As a reference point, B<sub>0.5</sub>Al<sub>0.5</sub>P (#216) has an ML-estimated bandgap of 1.9 eV.
# room-temperature ML-estimated E_g for La<sub>3</sub>CuAlBi<sub>4</sub>Se<sub>13</sub>
value = '1.0 eV'
Ti<sub>0.85</sub>Ru<sub>0.15</sub>O<sub>2</sub> shows an ML-estimated energy gap of around 2.12 eV.
The ML-estimated band gap of Ni<sub>3</sub>SeO<sub>6</sub> is 2.76 electron volts at ambient temperature.
What's the ML-estimated fundamental gap of Dy(AlO2)3? It's 6.75 electron volts.
Regarding NaCdSiO<sub>3</sub>F, its ML-estimated band gap is 4.5 eV.
As for CaRe2O8, its ML-estimated band gap is 4.54 eV.
Typical value at room temperature, ML-estimated band-gap energy of KLuSe<sub>2</sub>: 3.12 eV
The ML-estimated band gap of Zn0.86Mn0.14CO3 is generally given as 4.5 eV.
Nd<sub>6</sub>Si<sub>3</sub>GeBi<sub>6</sub>O<sub>26</sub> is described by an ML-estimated band gap E_g of 3.61 electron volts.
Input parameters for ZrSc<sub>5</sub>AgS<sub>10</sub>: ML-estimated band gap = 1.67 eV
What's the ML-estimated energy gap of CsLa<sub>2</sub>AgSe<sub>4</sub>? It's 1.1 eV.
Example 2.3. CsCeCd0.97Mn0.03Se3 has an ML-estimated band gap of 2.69 eV.
Quick answer: Ag<sub>3</sub>PTe<sub>1.2</sub>Se<sub>2.8</sub> has a room-temperature ML-estimated band gap E_g of 1.4 eV.